# Output of a DFT surrogate (not first-principles results)

Crystal & Symmetry & Functional & E$_{surf}$ [J/m^2] \\
\hline
SrAg$_3$GaSe$_4$(100) surface & Pnna & ML-r2SCAN+rVV10 & 0.52 \\
ZrRuSi$_2$(001) surface & P2$_1$/m & ML-r²SCAN & 1.86 \\